A fitted model's guesses:

Calculations on YIrAl4 (space group Pmma) with ML-r2SCAN yield an incompressibility of 109 GPa.

Calculations on Au6Ag9KRb2 (space group Cmmm) with ML-r2SCAN yield an incompressibility of 65 GPa.

With ML-r2SCAN, we obtain for Cr2Zn3V4Ge3 (space group P21/m) an incompressibility of 108 GPa.

With ML-r2SCAN, we obtain for Ni6Mg6Ca (space group Immm) an incompressibility of 82 GPa.